Calculated results with some random noise added

wurtzite AlN in P63mc, Sc on Al's site next to a vacancy of N by approximate HSE06 -> transition level above valence band (0/-1) 4.4 eV
4H-SiC in P6_3mc, V(C)–H(i) by approximate HSE06 -> binding energy (positive if they attract) (between neutral defects) 3.01 eV
monoclinic ZrO2 in P2_1/c, Ti(Zr)–V(O) by approximate HSE06 -> transition level above valence band (+3/+2) 0.69 eV
zinc-blende CdTe in F-43m, In(Cd)–In(Cd) by approximate HSE06 -> binding energy (positive if they attract) (In_Cd(+1) + In_Cd(+1) → In_Cd–In_Cd(+2)) -0.28 eV
α-quartz SiO2 in P3_221, N(O)–F(i) by approximate HSE06 (remark: N_O–F_i can rearrange into a lower defect; F_i can rearrange into a lower defect) -> binding energy (positive if they attract) (N_O(0) + F_i(-1) → N_O–F_i(-1)) 0.49 eV
C in Fd-3m, Al(C)–C(i) by approximate HSE06 -> binding energy (positive if they attract) (Al_C(-1) + C_i(-1) → Al_C–C_i(-2)) 1.15 eV
BN in F-43m, Mg(B)–H(i) by approximate HSE06 -> binding energy (positive if they attract) (Mg_B(-1) + H_i(+1) → Mg_B–H_i(0)) 2 eV
wurtzite ZnO in P6_3mc, S(O)–Li(i) by approximate HSE06 (remark: the host may rearrange around S_O(+2)) -> binding energy (positive if they attract) (Fermi level at the valence band's top) 0.07 eV
sapphire (Al2O3), C(O)–Zr(Al) by approximate HSE06 -> transition level above valence band (+2/+1) 2.63 eV
monoclinic HfO2 in P21/c, S on O's site next to W on Hf's site by approximate HSE06 (remark: S_O–W_Hf(+8) may not be converged; S_O–W_Hf(+6) may not be converged; the host may rearrange around S_O–W_Hf(+6); the host may rearrange around S_O–W_Hf(+8); a level of S_O–W_Hf may be missing) -> transition level above valence band (+8/+6) 0.71 eV
zircon-type ZrSiO4, F(O)–F(O) by approximate HSE06 (remark: F_O–F_O(0) has rearranged away from the named sites; the host may rearrange around F_O–F_O(0)) -> transition level above valence band (+2/0) 4.64 eV
diamond-cubic Ge in Fd-3m, Bi(Ge)–P(Ge) by approximate HSE06 -> binding energy (positive if they attract) (between neutral defects) 0.89 eV
zircon-type HfSiO4, N(O) by approximate HSE06 -> transition level above valence band (0/-1) 2.64 eV
beta-Ga2O3, Al(Ga)–Zr(Ga) by approximate HSE06 -> binding energy (positive if they attract) (between neutral defects) -0.06 eV
NiSi in Pnma, diffusion of the Ge(Si)-V(Si) complex, orthorhombic by approximate r²SCAN -> migration barrier (along [0 1 0]) 1.39 eV
alpha-SnO in P4/nmm, F(O)–Y(Sn) by approximate HSE06 (remark: F_O–Y_Sn(0) has rearranged away from the named sites) -> binding energy (positive if they attract) (F_O(+1) + Y_Sn(+1) + 2 e⁻ → F_O–Y_Sn(0)) 0.76 eV